cubic strontium orthosilicate (Sr2SiO4) (space group Fd-3m, #227), V_O^× defect, O-rich / ML-r2SCANh / defect formation enthalpy ΔHf: 5.80 eV
trigonal ScCu4Se4(01-12) (space group P-3m1, #164) / ML-r²SCAN / E_surf: 0.33 J/m²
monoclinic CoAsP (space group P21/c, #14), V_P defect / ML-HSE06 (remark: further charges may be stable) / charge-state transition level (1+/0) referenced to the VBM: 0.26 eV
monoclinic AuGeAs (space group C2, #5), V_As defect / ML-DD-RSH-CAM (remark: further charges may be stable) / charge-state transition level (1+/0) referenced to the VBM: 0.29 eV
monoclinic CdSnF4(10-1) (space group P21/c, #14), from the bulk band edges / ML-HSE06 / ionization potential: 6.87 eV
Ti3Pt5/Ga2AsP(001) contact / ML-r²SCAN / energy per unit interface area: 0.92 J/m²
monoclinic BeZnMgS3 (space group P21/c, #14), Mg_Be defect / ML-r2SCAN with HSE06 band edges (remark: further charges may be stable) / charge-state transition level (1+/0) referenced to the VBM: 0.11 eV
hexagonal Al4Ti5 (space group P63/mcm, #193), Al_Ti + Ti_Al antisite pair, charge: 0 / ML-r²SCAN / total energy change on exchanging the positions of two nearby atoms: 0.89 eV
orthorhombic Cd6CoSb3IrN3 (space group Amm2, #38) / ML-r²SCAN / shear elastic modulus: 25.5 GPa
Al0.3125Ga0.6875As0.3125P0.6875/GaAsP (56.25% P) interface grown on GaAs0.4375P0.5625(001) / ML-HSE06 + spin-orbit coupling (remark: this method failed a lab check) / Ev(Al0.3125Ga0.6875As0.3125P0.6875) - Ev(GaAs0.4375P0.5625): -0.25 eV
BaSiO3 (space group P21/c), C on Si's site / ML-HSE06 (remark: further charges may be stable) / charge-state transition level (0/1-) referenced to the VBM: 5.17 eV
a-Nb0.29Si0.71 / ML-r2SCAN+rVV10 (remark: a learned potential made the glass) / Young modulus: 145 GPa
monoclinic Cu2Pa2K4SeS10 (space group C2, #5), S_Se defect / ML-r2SCAN+rVV10 with HSE06 band edges (remark: further charges may be stable) / charge-state transition level (0/1-) referenced to the VBM: 1.59 eV
Hf2TiAl4C6 (space group I4mm) / ML-r²SCAN / shear elastic modulus: 153 GPa
orthorhombic CrVGe2(130) (space group Cmmm, #65) / ML-r²SCAN / E_surf: 1.45 J/m²
Cu3B7O13Br (space group F-43c) / ML-r²SCAN / hole effective mass: 4.6 m₀